According to ML-r2SCAN meta-GGA, amorphous Ta41Si32La27 oxide (remark: a learned potential made the glass) has a formation energy E_f of -3.18 eV per atom.

At the ML-r²SCAN+rVV10 level, Pt(111) on LaAlO3(10−10) (rhombohedral perovskite structure) (remark: this method failed a lab check) shows an ideal work of separation of 1.13 J/m2.

At the ML-r2SCAN meta-GGA level, LaRh2 in contact with Ge (001) shows an interface energy E_int of -0.26 J/m2.

According to ML-r²SCAN+rVV10 with HSE06 band edges, P3121 GaPO4(0001) on P212121 BaSiO3(001), fit 2 has a valence band offset of GaPO4 with respect to BaSiO3 of -0.89 eV.